| Formula | Space group | Theory | Result |
|---|---|---|---|
| Nb₃Ir₆Pd₂Pt₃ | P4/mmm, tetragonal | ML-DFT (PBEsol) | electron-phonon resistivity at 300 K 19.3 μΩ·cm |
| ScGe contact on H-terminated diamond(110) | - | ML-r2SCAN meta-GGA | interfacial energy per unit area (γ_int) 0.31 J/m2 |